Estimated by a model fitted to DFT

Formula & System & Method & Remark & Acceptor ionization energy (1−/0) [eV] \\
\hline
monoclinic hafnium dioxide & Sn–Lu defect pair (Sn$_{\mathrm{Hf}}$–Lu$_{\mathrm{Hf}}$) & ML-estimated HSE06 & shallow levels aren't counted & 0.58 \\